1. Ra2GeTe2Se2 (P21/m), interstitial H, in the growth that favours it most: ML-r2SCAN+rVV10 with HSE06 band edges (remark: further charges may be stable) formation energy with Fermi level in mid gap 1.6 eV
2. CuScSnTe3 (copper scandium tin telluride) (Pnma), Sn self-interstitial, in the growth that favours it most: ML-r2SCAN+rVV10 with HSE06 band edges (remark: further charges may be stable) formation energy with Fermi level in mid gap 2.0 eV
3. Y2MoO6 (yttrium molybdenum oxide) (Pca21), O vacancy defect, in the growth that favours it most: ML-r2SCAN with HSE06 band edges (remark: further charges may be stable) formation energy with Fermi level in mid gap -0.7 eV
4. Cu2HgGeS4 (Pmn21), H in an interstitial position: an ML model of the study of a defect (r2SCAN, against HSE06's band edges) (remark: further charges may be stable) defect's formation energy in mid-gap, under the growth that favours it 1.4 eV